an ML model of the study of a defect (r2SCAN, against HSE06's band edges, with one trapped carrier's self-interaction removed) predicts that a substitutional Sn impurity at the C site in C2LiN4Yb in Pbcn (remark: further charges may be stable) has a defect's formation energy in mid-gap, under the growth that favours it of 2.8 eV.